Neural-network predictions (not calculations)

Cs2MnS2 (space group #72)
functional: ML-r2SCAN+rVV10 and HSE06
static dielectric constant ε_0: 7.5

Cs4Ti7SiAs8O4 (space group #123)
functional: ML-DFT (r2SCAN)
bulk modulus B: 37.3 GPa

Os(10-10)/monolayer ZrSe2 junction
functional: ML-r2SCAN+rVV10
unrelaxed work of separation W_sep: 1.67 J m-2

Cu2Al2TeSe3 (space group #5), Se-site As
functional: ML-DD-RSH-CAM
remark: further charges may be stable
charge-state transition level (0/−1) referenced to the VBM: 0.86 eV